# Properties predicted by machine learning for possibly hypothetical materials

At the ML-r2SCAN meta-GGA level, Sn2Ta9Ge2C6 (P-3m1) shows a Young's modulus of elasticity of 241 GPa.
At the ML-r²SCAN+U level, Pb4Co4LiK3O16 (Imma) shows a Young's modulus of elasticity of 124 GPa.
According to ML-r2SCAN meta-GGA, Ti4BiN3 (P63/mmc) has a Young's modulus of elasticity of 246 GPa.
At the ML-r2SCAN meta-GGA level, Mn63Zn (Fm-3m) shows a Young's modulus of elasticity of 146 GPa.